| Compound | Symmetry | System | Method | Remark | Result |
|---|---|---|---|---|---|
| BaIr2Al2 | P4/nmm | - | ML-r2SCAN+rVV10 | - | bulk modulus 96 GPa |
| BaZn₂O₃ | Immm | - | ML-DFT-PBEsol | - | bulk modulus 127 GPa |
| R-3m KHoS2(10-14) on Pa-3 SrN2O6(110) | - | - | ML-r2SCAN+rVV10 with HSE06 band edges | 4f levels left out | valence offset (film less substrate) 3.73 eV |
| Mg₃Ir₅ | Cmmm | - | ML-DFT-PBEsol | - | phonon-limited resistivity at 300 K 33.0 μΩ cm |
| GaAs₀.₇₅P₀.₂₅/In₀.₃₁₂₅Al₀.₆₈₇₅P heterostructure on AlP(001) | - | - | ML-HSE06 with spin–orbit coupling | this method failed a lab check | electron barrier from the first layer into the second -0.46 eV |
| glassy In₀.₃₅Sn₀.₃₅Ga₀.₃O₁.₆₇₅ | - | - | ML-DFT-r2SCAN | a learned potential made the glass | static dielectric constant 14.5 |
| AgCd₂InSe₄ | I-42m | (001)-oriented surface, from the bulk band edges | ML-DFT-HSE06 | - | ionization energy 5.80 eV |
| amorphous SiO₂/HfO₂ stack with an oxide layer whose cations are 75% bismuth and 25% lanthanum | - | - | ML-DFT-r2SCAN | a learned potential made the glass; this method failed a lab check; the HfO2 is largely crystalline | threshold shift -0.712 V |